Properties predicted by machine learning for materials that may not exist

Si3Ge(110) [diamond structure (100)]/BaSnO3(110) was studied in ML-r2SCAN+rVV10 (remark: this method failed a lab check), where its work of separation (WoS) equals 2.21 J m-2.

Within ML-r2SCAN with HSE06's shift, non-crystalline Al0.77Ge0.16B0.07Ox (remark: a learned potential made the glass; this method failed a lab check) is found to have a predicted optical band gap E_g from the Tauc plot of 4.96 eV.

Within ML-r2SCAN+rVV10, the orthorhombic hafnium monoboride(100) surface (space group No. 63) is found to have a WF of 3.49 eV.

Within ML-r2SCAN0, tetragonal Ba16YNb7O32 (space group No. 123) is found to have a ΔE_f of -3.10 eV/atom.

Within ML-DFT (r2SCAN), the rhombohedral InZr2N2(11-20) surface (space group No. 160) is found to have a WF of 3.20 eV.

The (001) surface of Y2TiO (space group P4/nmm) was studied in ML-DFT (r2SCAN), where its WF equals 2.59 eV.

Si_Al in orthorhombic Sr3AlP3 (space group No. 64) was studied in ML-r2SCAN+rVV10 with HSE06 band edges (remark: further charges may be stable), where its (+/0) CTL above the VBM equals 1.75 eV.

Pt(111) on Pd2Si(10−11) (Fe2P structure) was studied in ML-r2SCAN+rVV10 (remark: this method failed a lab check), where its interfacial cleavage energy equals 3.33 J m-2.

the MgSe(100)/SrTiO3(110) interface, lattice match 4 was studied in ML-r2SCAN+rVV10 with HSE06 band edges, where its ΔE_v (MgSe relative to SrTiO3) equals 2.27 eV.

trigonal TiCuZnP2 (space group No. 156) was studied in ML-DFT (r2SCAN), where its B_0 equals 115 GPa.

NiAl(110) on SiO2(100) (rutile structure) was studied in ML-r2SCAN+rVV10 (remark: this method failed a lab check), where its interfacial cleavage energy equals 0.26 J m-2.

Lu3Ni5O12 (space group Ia-3d) was studied in ML-r2SCAN+U, where its predicted bandgap energy equals 0.23 eV.

Within ML-DFT (r2SCAN), a RhPt gate electrode on ZrO2 (remark: a learned potential made the glass; this method failed a lab check) is found to have an effective work function (EWF) of 4.97 eV.

hexagonal Ce3MnGaS7 (space group No. 173) was studied in ML-r2SCAN+rVV10, averaged at 300 K, where its direction-averaged hole mass equals 21.0 mₑ.

Ca5Th3BiAsN5 (space group I4mm) was studied in ML-DFT (r2SCAN), where its bulk resistivity at room temperature equals 46.1 μΩ-cm.

Within ML-hybrid DFT (HSE06), orthorhombic Sr2Mg3S5 (space group No. 63) is found to have a high-frequency relative permittivity of 4.62.